Surrogate-model predictions

ML-predicted HSE06 run on 4H-SiC (space group P63mc), nearest-neighbor pair of substitutional Sb on the C sublattice and substitutional N on the Si sublattice finished: pair binding energy at total charge +2 = 0.83 eV
surrogate HSE06 run on alpha-Al2O3, Fe on Al's site next to P on O's site finished: binding energy (attraction positive) for Fe_Al(0) + P_O(+3) → Fe_Al–P_O(+3) = 1.39 eV
surrogate HSE06 run on zinc-blende SiGe (space group F-43m), substitutional Al on the Si site paired with substitutional P on the Si site at nearest-neighbour distance, an ordered alloy finished: binding energy (positive if they attract) (Fermi level at the conduction band's bottom) = 0.31 eV
ML-predicted HSE06 run on wurtzite GaN, P atom occupying a N site next to an O atom at an interstitial site finished: fixed-charge binding energy (q = +3) = 2.08 eV
ML-predicted HSE06 run on beta-Si3N4, one Ag atom in place of a host Si atom with one Sn atom in place of a host Si atom as its nearest neighbour finished: binding energy of the complex formed via Ag_Si(-2) + Sn_Si(0) → Ag_Si–Sn_Si(-2) = 0.1 eV
ML-HSE06 run on ferroelectric orthorhombic HfO2, W_Hf-O_i complex finished: binding energy (positive if they attract) (W_Hf(-6) + O_i(-2) → W_Hf–O_i(-8)) = -0.18 eV
surrogate HSE06 run on zinc-blende GaAs, single Be atom replacing Ga with substitutional Al on the Ga site as its nearest neighbour finished: binding energy of the neutral pair = -0.02 eV
estimated HSE06 run on monoclinic Ga2O3, single Lu atom replacing Ga and N at a site normally held by O on neighbouring sites finished: binding energy of the complex formed via Lu_Ga(0) + N_O(0) → Lu_Ga–N_O(0) = -0.43 eV
ML-estimated HSE06 run on silicon, Al on Si's site next to interstitial Na finished: neutral binding energy = 1.71 eV
estimated HSE06 run on wurtzite AlN, S occupying one N site directly beside W at a site normally held by Al finished: pair binding energy for a Fermi level at the valence band's top = -1.7 eV
estimated HSE06 run on wurtzite ZnO, substitutional Y on the Zn site with substitutional Zr on the Zn site as its nearest neighbour finished: defect-pair binding energy for Y_Zn(+1) + Zr_Zn(+2) → Y_Zn–Zr_Zn(+3) = -0.83 eV
ML-predicted HSE06 run on HfZrO4 (space group Pc), In on Zr's site next to interstitial Cu, an ordered alloy finished: pair binding energy (In_Zr(0) + Cu_i(+2) → In_Zr–Cu_i(+2)) = 0.63 eV
ML-estimated HSE06 run on α-quartz SiO2, C on O's site next to interstitial N finished: binding energy (positive if they attract) (C_O(+2) + N_i(+1) → C_O–N_i(+3)) = 2.01 eV
surrogate HSE06 run on B1 MgO, nearest-neighbor pair of substitutional Sc on the Mg sublattice and substitutional P on the O sublattice finished: binding energy of the neutral pair = 4.25 eV
ML-HSE06 run on bulk hexagonal BN, Li_i-O_i complex finished: binding energy evaluated at mid-gap = 2.07 eV
surrogate HSE06 run on baddeleyite (ZrO2), nearest-neighbor pair of a Na atom occupying a Zr site and a N atom occupying an O site finished: binding energy associated with N_O(+4) + Na_Zr(+1) → N_O–Na_Zr(+5) = 2.57 eV
ML-estimated HSE06 run on InGaZnO4 (space group P2/m), Na at a Ga site beside substitutional Be on the Ga sublattice, an ordered alloy finished: complex binding energy for total charge -3 = -0.61 eV
ML-predicted HSE06 run on antiferrodistortive SrTiO3, Co at an interstitial site next to one Nb atom in place of a host Sr atom finished: reaction energy gain for Nb_Sr(+1) + Co_i(0) + e⁻ → Nb_Sr–Co_i(0) = 0.53 eV
ML-predicted HSE06 run on anatase TiO2, interstitial H next to interstitial K finished: stabilization energy of the pair in H_i(+1) + K_i(+1) → H_i–K_i(+2) = -0.04 eV
estimated HSE06 run on zinc-blende InP, complex of substitutional Be on the In sublattice and an extra, interstitial Be atom finished: stabilization energy of the pair in Be_In(-1) + Be_i(+2) → Be_In–Be_i(+1) = 1.15 eV
ML-predicted HSE06 run on CuAu-I ordered InGaAs2 (space group P-4m2), single Fe atom replacing Ga with one S atom in place of a host As atom as its nearest neighbour, an ordered alloy finished: binding energy for E_F pinned at the conduction band's bottom = 0.63 eV
surrogate HSE06 run on rhombohedral perovskite LaAlO3, Ga_Al-W_La pair finished: defect-pair binding energy for Ga_Al(0) + W_La(-1) → Ga_Al–W_La(-1) = 0.1 eV
surrogate HSE06 run on bixbyite Y2O3, extra, interstitial Cu atom paired with an extra, interstitial Li atom finished: binding energy of the +2 complex = -0.09 eV
estimated HSE06 run on diamond-cubic Ge (space group Fd-3m), nearest-neighbour pair of Te substituting for Ge and an extra Li atom between lattice sites finished: binding energy (positive if they attract) (between neutral defects) = 0.06 eV